# A fitted model's guesses for known or invented materials

Crystal & Space group & Theory & Result \\
\hline
ScCoPdGa & F-43m & ML-r2SCAN & relative change in magnetic moment per unit volumetric strain, (dM/M)/(dV/V) 0.95 \\
AlHf3Zr2N6 & C2/m & ML-r2SCAN & interband ε_2 at 5 eV 3.07 \\